formula	space group	theory	n(0)
orthorhombic calcium arsenide (Ca3As4)	Fdd2	ML-r2SCAN+rVV10 shifted to the HSE06 gap	3.43
rhombohedral rubidium thallium gallium chloride (RbTlGa2Cl8)	R-3	ML-r2SCAN+rVV10 shifted to the HSE06 gap	1.73
K6O2S	C2/m	ML-r2SCAN+rVV10 shifted to the HSE06 gap	1.74
rhombohedral silver uranium oxide (Ag6UO6)	R-3m	ML-r2SCAN shifted to the HSE06 gap + spin-orbit coupling	2.40
orthorhombic SrZnSiO4	Pnma	ML-r2SCAN shifted to the HSE06 gap	1.67
monoclinic sodium chromium vanadium selenide (Na3CrV2Se6)	C2/m	ML-r2SCAN shifted to the HSE06 gap	2.99
orthorhombic lanthanum bismuth palladium sulfide (LaBiPdS5)	Pca2_1	ML-r2SCAN+rVV10 shifted to the HSE06 gap	3.36
cubic potassium palladium fluoride (KPdF3)	Pm-3m	ML-r2SCAN shifted to the HSE06 gap	1.82
monoclinic Sn4SI6	C2/m	ML-r2SCAN+rVV10 shifted to the HSE06 gap	2.85
monoclinic AgSbBr4	P2/m	ML-r2SCAN+rVV10 shifted to the HSE06 gap	2.37
monoclinic K3HTe2O8	C2/m	ML-r2SCAN shifted to the HSE06 gap	1.68
CsBa2SnS4Br	I4/mcm	ML-r2SCAN+rVV10 shifted to the HSE06 gap	2.12
cubic niobium nickel antimonide (NbNiSb)	F-43m	ML-r2SCAN shifted to the HSE06 gap	5.05
Li2Mg2O3	R-3m	ML-r2SCAN shifted to the HSE06 gap + spin-orbit coupling	1.68
BaCa2NiF8	P2/m	ML-r2SCAN+U shifted to the HSE06 gap	1.495
tetragonal aluminum americium vanadium oxide (AlAmV2O8)	I-4m2	ML-r2SCAN shifted to the HSE06 gap	2.05
C12H9F3N2Si	P-1	ML-r2SCAN+rVV10 shifted to the HSE06 gap	1.92
orthorhombic ordered K0.5Na0.5TiPO5	Pnma	ML-r2SCAN shifted to the HSE06 gap	1.78
orthorhombic BiTaOF6	Aem2	ML-r2SCAN shifted to the HSE06 gap	1.69
trigonal lead oxide (PbO)	P3_221	ML-r2SCAN+rVV10 shifted to the HSE06 gap	2.48
monoclinic KMo(CO3)(PO4)	P2_1	ML-r2SCAN shifted to the HSE06 gap	1.76
orthorhombic Li6Hf2ZrAg6Te12	C222	ML-r2SCAN+rVV10 shifted to the HSE06 gap	2.62
tetragonal GdLu(AsO4)2	I-4m2	ML-r2SCAN shifted to the HSE06 gap	1.81
InGaF4	Cmcm	ML-r2SCAN shifted to the HSE06 gap	1.73
trigonal MnFe3(PCl4)4	P3m1	ML-r2SCAN+U shifted to the HSE06 gap	1.94
CsCeMnCl7	P42/mmc	ML-r2SCAN+U+rVV10 shifted to the HSE06 gap	1.86
triclinic C16H28N10O10Zn	P-1	ML-r2SCAN+rVV10 shifted to the HSE06 gap	1.67
Ruddlesden–Popper Cs2PbI2Cl2	-	ML-r2SCAN shifted to the HSE06 gap + spin-orbit coupling	1.95
orthorhombic iron scandium bismuth selenide (FeScBiSe3)	Pnma	ML-r2SCAN shifted to the HSE06 gap	3.41
monoclinic TcBr3Cl	Cc	ML-r2SCAN+rVV10 shifted to the HSE06 gap	2.37
orthorhombic titanium tin oxide (TiSn7O16)	Immm	ML-r2SCAN shifted to the HSE06 gap	1.99
triclinic Na10SbAsO10	P-1	ML-r2SCAN shifted to the HSE06 gap	1.67